Machine-learning estimates for real and hypothetical materials (not calculations):

Task: estimate the ML-r²SCAN+D3 result for amorphous S41Sb38Se12Ga9 (remark: a learned potential made the glass).
Answer: estimated energy gap excluding band tails 1.43 eV

Task: estimate the ML-r²SCAN+rVV10 with HSE06 band edges result for Sn(100) on GeO2(110) (rutile type).
Answer: Schottky barrier Φ_n 0.53 eV

Q: What does ML-r²SCAN+U give for RaMn2Te2SeO11 (2-1-12) [P312] (from the bulk band edges)?
A: The ionization potential is 6.09 eV.

Q: What does ML-r²SCAN+rVV10 with HSE06 band edges give for Ta(110) on scheelite-type LiYF4(112)?
A: The Schottky barrier Φ_n is 3.61 eV.

Q: What does ML-DFT-HSE06 give for NaLiPaBr6 (0001) [P-31c] (from the bulk band edges)?
A: The ionization potential is 6.72 eV.

Q: What does ML-DFT-r2SCAN give for amorphous As56Sc27La17 oxide (remark: a learned potential made the glass)?
A: The formation energy per atom is -2.65 eV atom⁻¹.

Q: What does ML-DFT-r2SCAN give for a Nb3Mo/amorphous HfSiO4 gate stack (remark: a learned potential made the glass)?
A: The unrelaxed interfacial separation energy per unit area is 2.03 J m-2.

Q: What does ML-DFT-r2SCAN give for the C impurity in Pt at T = 750 K?
A: The Gibbs energy of GB segregation is -0.32 eV.